Rough figures, taken from calculations and perturbed at random.

As for P3$_2$21 SiO$_2$ (01-11) on an I-42d CuAlTe$_2$ (110) substrate, the conduction band offset E$_c$(film) − E$_c$(substrate) with approximate r²SCAN+rVV10 with HSE06 band edges comes out at about 2.23 eV.
Modelling Pbca HfO2(001) on P4/nmm Ba2OTe(001) with approximate r²SCAN+rVV10 with HSE06 band edges, one finds that the conduction band offset E$_c$(film) − E$_c$(substrate) is about -0.28 eV.
Result for Cmcm NaAlF$_4$ (010) on a R-3c Fe$_2$O$_3$ (01-12) substrate, approximate r²SCAN+rVV10 with HSE06 band edges level, conduction band offset E$_c$(film) − E$_c$(substrate): 2.06 eV.
For Cm ScAl$_3$N$_4$ (010) [wurtzite (11-20)] on a Cmc2$_1$ Ca$_3$Ti$_2$O$_7$ (110) substrate, the approximate r²SCAN+rVV10 with HSE06 band edges conduction band offset E$_c$(film) − E$_c$(substrate) is 2.96 eV.
The approximate r²SCAN+rVV10 with HSE06 band edges prediction for the conduction band offset E$_c$(film) − E$_c$(substrate) of R-3c Al$_2$O$_3$ (0001) on a R-3m RbNdS$_2$ (0001) substrate (remark: 4f levels left out) is 2.5 eV.
The short answer is that the approximate r²SCAN+rVV10 with HSE06 band edges conduction band offset E$_c$(film) − E$_c$(substrate) for R-3m NaRhO$_2$ (10-11) on a Cc Ga$_2$S$_3$ (010) substrate is about 0.38 eV.
We consider I-42d CuInS$_2$ (110) on a Pnma SrTa$_2$O$_6$ (001) substrate, for which the approximate r²SCAN+rVV10 with HSE06 band edges conduction band offset E$_c$(film) − E$_c$(substrate) is about -1.4 eV.
For a system consisting of R-3c AlF3(01-12) on Pbca HfO2(001), the approximate r²SCAN+rVV10 with HSE06 band edges conduction band offset E$_c$(film) − E$_c$(substrate) is about 1.66 eV.
Turning to C2/m As$_2$Te$_3$ (201) on a Fddd Sc$_2$S$_3$ (001) substrate, the approximate r²SCAN+rVV10 with HSE06 band edges conduction band offset E$_c$(film) − E$_c$(substrate) amounts to about -0.69 eV.
In this work, the conduction band offset E$_c$(film) − E$_c$(substrate) for I-42d CuInTe$_2$ (103) on a P6$_3$/mmc WS$_2$ (0001) substrate at the approximate r²SCAN+rVV10 with HSE06 band edges level is about -0.24 eV.
Within the approximate r²SCAN+rVV10 with HSE06 band edges approximation, the conduction band offset E$_c$(film) − E$_c$(substrate) for P-3m1 TiS$_2$ (0001) on an I4/m Ba$_2$CaWO$_6$ (101) substrate takes the value about -3.18 eV.
This section concerns P4/nmm SnO(001) on P-4m2 Si3Ge(110) [diamond structure (100)], whose conduction band offset E$_c$(film) − E$_c$(substrate) in approximate r²SCAN+rVV10 with HSE06 band edges is -0.1 eV.
